At the ML-r²SCAN level, the (331) surface of Sc6CSb2 (space group Fm-3m) shows a work function of 3.29 eV.
According to ML-HSE06, TeSe3 (space group P3121) has a predicted band gap of 1.28 eV.
At the ML-r2SCAN and r2SCAN+rVV10 level, SrSe2 (space group I4/mcm) shows a static permittivity of 10.4.
According to ML-r²SCAN, V6MoAl (space group Pm-3) has a bulk modulus of 190 GPa.
At the ML-r²SCAN level, the (010) surface of Zn4Bi3S (space group Pmm2) shows a work function of 4.37 eV.
According to ML-r2SCAN+D3, melt-quenched amorphous S-Ge-Se-Sb-As (17 at.% Ge, 15 at.% Se, 6 at.% Sb and 5 at.% As, balance S) (remark: a learned potential made the glass) has a formation energy of -0.15 eV/atom.
At the ML-r²SCAN level, amorphous Hf67Sr23Sc10 oxide (remark: a learned potential made the glass) shows a static dielectric constant of 17.0.
At the ML-r2SCAN+rVV10 level, Y3AgSn4Ge4Te12 (space group Pnma) shows a hole mass of 0.40 m_e.
According to ML-HSE06, a Cl_{O} center in C13H20O4 (space group C2) (remark: further charges may be stable) has a transition level above valence band (+1/0) of 2.50 eV.
According to an ML model of the study of adsorption in HSE06 (starting from r2SCAN's structures), the (30-31) surface of Hf4Mg6Sc2Rh3 (space group P63/mmc) has an adsorption energy of F by HSE06 of -2.86 eV.
At the ML-HSE06 level, a Mg_{Nd} center in TlNdS2 (space group R-3m) (remark: further charges may be stable; 4f levels left out) shows a transition level above valence band (0/-1) of 0.00 eV.
According to ML-HSE06, LiSmTiP2S8 (space group I41/amd) (remark: 4f levels left out) has a predicted band gap of 2.16 eV.
According to ML-r²SCAN, B and Na on each other's sites in NaGeB6 (space group Imma) (charge: 0) has an energy to exchange two nearby atoms of 5.74 eV.
At the ML-r²SCAN level, Ca2YSbO6 (space group P21/c) shows a predicted band gap of 4.77 eV.
At the ML-r²SCAN level, BiMgO(NbO4) (space group P21/c) shows an electronic permittivity of 4.48.
At the ML-HSE06 + spin-orbit coupling level, the In0.1875Al0.375Ga0.4375As/In0.4375Al0.5Ga0.0625P heterojunction on GaAs(110) (remark: this method failed a lab check) shows a hole barrier from the first layer into the second of 0.67 eV.